README: all listed values are machine-learned estimates of what the stated method would give and should not be cited as calculations or measurements. Some random noise has been added.

At the ML-predicted r2SCAN level, the bulk-to-interface transfer energy (dopant energy at the best interface site minus that in the semiconductor) for Bi on the Ge sublattice at the Ge(001) face beneath a layer of PdCu (remark: an idealized interface) is -1.23 eV.
The work of separation obtained with ML-predicted r2SCAN for K(110) on molybdenum disilicide-type WSi2(001) with 5.7e14 H atoms per square centimetre where the two meet (remark: not checked against measurements) is about 0.7 J/m2.
ML-predicted r2SCAN+rVV10 relaxed separation work (lower of the values for leaving the impurity on the film or on the substrate) for Ni(111) on Ta-terminated TaN(0001) (ε-TaN type) with H at 10.0 atoms per nm² where the two meet (remark: this method has passed no lab check, and failed one on pairs that react): 3.0 J/m2.
For Co(0001) deposited over Al at a coverage of 1/2 ML on Al-terminated γ-LiAlO2-type LiAlO2(101) (remark: this method failed a lab check: a work of adhesion's change between two substrates), the ML-predicted r2SCAN+rVV10 interfacial work of separation is 1.9 J/m2.
For a Pt interstitial next to a Co interstitial (Pt_{i}–Co_{i}) in HfZrO4 (Pc, long-range-ordered alloy), the complex binding energy (neutral defects, > 0 is attractive) expected from ML-predicted HSE06 is about 0.9 eV.
The ML-predicted r2SCAN relaxed adhesion energy (work per area to split the interface, minimized over which surface keeps the impurity) for an overlayer of CuAu(101) on TaN(110) (rock salt type) with 0.58 ML of F at the buried interface (remark: not checked against measurements) is 0.06 J/m2.
ML-predicted HSE06 puts the interstitial binding energy (relative to the existing neutral cluster and a distant neutral interstitial, positive if bound) for a complex of one vacancy and two S on adjoining lattice sites in Si with an interstitial Ta atom attached at 2.1 eV.
Note on an extra B atom between lattice sites trapped by a vacant site bordered by two In in substitutional positions in diamond cubic Si (Fd-3m) (remark: all defects neutral): binding energy of the added interstitial with ML-predicted HSE06 is about 4.6 eV.
If you need the pairing energy (neutral pair from neutral constituents, isolated defects minus complex) for the hafnium-manganese pair (Hf(i)–Mn(i)) in diamond-cubic germanium (No. 227), ML-predicted HSE06 gives 2.0 eV.
Applied to the Au(001)/scheelite-type LiYF4(112) stack with Mn at an areal density of 9.9 nm^-2 between the layers (remark: this method failed a lab check: a work of adhesion's change between two substrates), ML-predicted r2SCAN+rVV10 gives the relaxed work of adhesion as 0.8 J/m2.
The entry for the Sr_Si–O_Si pair in diamond cubic Si records the ML-predicted HSE06 pair binding energy (neutral pair from neutral constituents, isolated defects minus complex) as about 3.4 eV.
The ML-predicted r2SCAN prediction for the work of separation (relaxed separated slabs minus the joined interface, per unit area, with the impurity on its preferred side) of Ag(111)/delafossite-type PdCoO2(01-12) with S at a dose of 9.3e14 cm^-2 between film and substrate (remark: not checked against measurements) is about 0.8 J/m2.
For Hf on B's site next to N on As's site in cubic BAs (F-43m), we find the ML-predicted HSE06 binding energy (positive if they attract) (between neutral defects) to be about 3.4 eV.
For substitutional Ti neighboring substitutional vanadium in diamond cubic Si, we find the ML-predicted HSE06 binding energy (positive if they attract) (between neutral defects) to be about 1.7 eV.
If ML-predicted r2SCAN is used for Se on the Si sublattice at the interface that Si(110) forms with ZrB12 (remark: an idealized interface), the resulting energy of segregation (dopant at the optimal interface site minus dopant in the semiconductor) is about -1.7 eV.
ML-predicted r2SCAN | Ir(111) on Al-terminated 312 MAX-type Ti3AlC2(0001) with H at a coverage of 0.67 ML where the two meet (remark: not checked against measurements) | relaxed work of adhesion | about 2.96 J/m2
The ML-predicted r2SCAN functional places the bulk-to-interface segregation energy for Ga on the Si sublattice at the Sc0.9Hf0.1O1.55/Si(001) interface (remark: an idealized interface; a learned potential made the glass) at -0.2 eV.
[ML-predicted r2SCAN] The relaxed interfacial work of separation for the Ir(111)/rock salt-type TiN(110) junction incorporating H at an areal density of 7.9 nm^-2 (remark: not checked against measurements) is about 2.2 J/m2.
